film of Ti(10-11) on CaO(100) by ML-r²SCAN+rVV10 (remark: this method failed a lab check) → W_sep 1.42 J/m2
film of Ir(100) on InGaP2(112) [zincblende (110)] by ML-r²SCAN+rVV10 (remark: this method failed a lab check) → W_sep 3.81 J/m2
film of Au(111) on Pt3Ge(101) by ML-r²SCAN+rVV10 (remark: this method failed a lab check) → W_sep 2.55 J/m2
film of Bi2Al4O9(100) on AuZn(100) by ML-r²SCAN+rVV10 (remark: this method failed a lab check) → W_sep 1.17 J/m2